Note: every value here is a machine-learned estimate of the named method's result; none was calculated or measured. Some random noise has been added.

The ML-predicted r2SCAN prediction for the relaxed interfacial work of separation of the CuZn(110)/N-ended tungsten carbide-type TaN(0001) interface after the addition of Cl at a coverage of 0.38 ML (remark: not checked against measurements) is 0.4 J/m².
In this work, the vacancy-dopant cluster binding energy (amount by which the neutral cluster lies below all its isolated neutral parts) for a vacancy decorated with three Be on adjacent substitutional sites in germanium at the ML-predicted HSE06 level is 1.8 eV.
The incremental binding energy (separate cluster and interstitial minus the combined complex, all neutral) that ML-predicted HSE06 assigns to the dopant-decorated vacancy ZnV in Si (Fd-3m) with interstitial S attached is 5.9 eV.
Based on ML-predicted r2SCAN, the segregation energy (final minus initial energy as the dopant leaves the semiconductor interior for the best interface site) for interstitial W in the interfacial region of Pd3Pb/SiGe(001) (remark: an idealized interface) is estimated at -1.6 eV.
Density functional theory with ML-predicted r2SCAN puts the segregation energy (dopant energy at the best interface site minus that inside the semiconductor) for an interstitial C atom at the interface between SrSi and Si(110) (remark: an idealized interface) at -2.9 eV.
Going by ML-predicted HSE06, the interstitial trapping energy (energy before capture minus energy after, neutral charge states throughout) for a monovacancy with three Be substituted in its first shell in Ge with one Ta atom in an interstitial position attached should be about 2.48 eV.
For Fe at a site normally held by In as a nearest neighbour of one Si atom in place of a host Zn atom in InGaZnO4, ML-predicted HSE06 gives the neutral-pair binding energy (positive when the pair is more stable than its separate neutral parts) as 1.0 eV.
If ML-predicted r2SCAN is used for a single Al interstitial at the Si(111) face beneath a layer of Cu (fcc) (remark: an idealized interface), the resulting segregation energy (energy change on moving the dopant from inside the semiconductor to its most stable interface site) is -1.0 eV.
The separation energy per unit area (after relaxation, impurity kept on the side that minimizes the energy) for the Ga(010)/Sr-ended SrVO3(001) (cubic perovskite structure) junction incorporating 5.5 atoms of B per square nanometre (remark: not checked against measurements), according to ML-predicted r2SCAN, is 1.33 J/m2.
With ML-predicted HSE06, the pair binding energy (energy of the isolated neutral defects minus that of the neutral pair) for an extra Nb atom on the monolayer captured by the V_Te defect in monolayer MoTe2 is 1.1 eV.
ML-predicted HSE06 puts the defect-defect binding energy for the first-neighbour pair formed by a single Ti adatom and Co substituting for W in monolayer WS2 (remark: all defects neutral) at 5.3 eV.
The ML-predicted HSE06 result for the pair binding energy (neutral charge states, negative if unbound) of germanium with Mo on the Ge sublattice sitting right next to a single Mo interstitial is about 2.24 eV.
For the Pd(001)-on-HfO2(210) (polar orthorhombic hafnia structure) interface carrying H at 3.5 atoms per nm² (remark: this method failed a lab check: a work of adhesion's change between two substrates), we find the ML-predicted r2SCAN+rVV10 work of separation to be 1.2 J/m².
